Surrogate-model predictions

Within surrogate hybrid DFT (HSE06), a nickel-on-gallium substitution paired with interstitial nitrogen in wurtzite gallium(III) nitride in #186 is found to have a complex binding energy (Ni$_{Ga}^{0}$ + N$_{i}^{2+}$ → (Ni$_{Ga}$-N$_{i}$)$^{2+}$, energy cost of separating the pair) of 1.68 eV.

Within ML-predicted hybrid DFT (HSE06), C on O's site next to interstitial Na in monoclinic HfO2 in P21/c is found to have a complex binding energy (E$_{F}$ = E$_{v}$ + E$_{g}$/2, energy cost of separating the pair) of 0.39 eV.

An arsenic-on-zirconium substitution paired with a strontium-on-hafnium substitution in monoclinic ordered Hf$_{0.5}$Zr$_{0.5}$O$_{2}$ in #7 (ordered arrangement of the alloy atoms) was studied in ML-hybrid DFT (HSE06), where its complex binding energy (As$_{Zr}^{-}$ + Sr$_{Hf}^{2-}$ → (As$_{Zr}$-Sr$_{Hf}$)$^{3-}$, energy cost of separating the pair) equals 0.13 eV.

Interstitial F next to interstitial K in diamond cubic Si in Fd-3m was studied in surrogate hybrid DFT (HSE06), where its complex binding energy (neutral pair from neutral constituents, energy cost of separating the pair) equals 1.54 eV.